Formula; Symmetry; Method; ρ·λ [×10⁻¹⁶ Ω m²]
tetragonal Hf2OPd9; P4/mmm, no. 123; ML-r²SCAN; 25.7
tetragonal La2Pd3AuBi4; P4/nbm, no. 125; ML-r²SCAN; 24.7